Estimated by a model fitted to DFT

compound	theory	W_sep [J m⁻²]
TaRu(101) on Ni3P(110)	ML-r2SCAN+rVV10	3.86
YPt2(111) on TmIn3(100)	ML-r2SCAN+rVV10	3